# A fitted model's guesses for possibly hypothetical materials (not calculations)

melt-quenched amorphous Ge₃₅Ga₁₃Te₄₄Se₈; ML-r²SCAN+D3 (remark: a learned potential made the glass); formation energy: -0.07 eV/atom
Fm-3m HoAs(100) on Pnma MoO3(100); ML-r²SCAN+rVV10 with HSE06 band edges (remark: this method failed a lab check; 4f levels left out); electron barrier: 0.29 eV